These calculated values have been blurred a little, so none is exact.

This section concerns N in place of As at the interface of In0.25Ga0.75As on GaAs(001) (1.56×10¹⁴ per cm²), whose energy to transfer the dopant from the In0.25Ga0.75As interior to the interface in approximate HSE06 hybrid DFT is about -0.01 eV.
Going by approximate r2SCAN meta-GGA, the E_mig for 3D diffusion for As-vacancy-assisted migration of As-site Te in zinc-blende GaAs (doubly negative) should be 3.87 eV.
Within approximate r²SCAN+rVV10, the work per unit area to separate the interface into two free surfaces for SrCaSn(001)/magnesium germanium phosphide (110) comes to about 1.15 J/m².
Next is Ga-vacancy-assisted migration of Ga-site Be in zinc-blende GaAs (net charge -4) (remark: The guest and the vacancy have formal charges of one sign, so they may repel, and be kept together only by the definition), where approximate HSE06 hybrid DFT puts the E_mig for 3D diffusion at about 2.0 eV.
The binding energy of the complex (positive = bound) for Al(Hf)′ + Ta(Hf)′ ⇌ (Al(Hf)–Ta(Hf))′′ obtained with approximate r2SCAN meta-GGA for a defect pair of Al on the Hf site and Ta on the Hf site in monoclinic HfO2 is 0.20 eV.
We consider Be migration by the interstitial mechanism in SnO (P4/nmm, tetragonal, charge +2), for which the approximate r2SCAN meta-GGA migration energy in the (0 0 1) plane is 0.89 eV.
With the approximate HSE06 hybrid DFT functional, the binding energy of the complex (positive = bound) for neutral pair from neutral constituents for a defect pair of Sc on the Si site and a native C interstitial in 4H-SiC works out to about 2.04 eV.
The entry for interstitial F at the Al0.25Ga0.75N/GaN(0001) interface (2D concentration of 2.85×10¹⁴ atoms per cm²) records the approximate r2SCAN meta-GGA energy to transfer the dopant from the Al0.25Ga0.75N interior to the interface as about -0.11 eV.
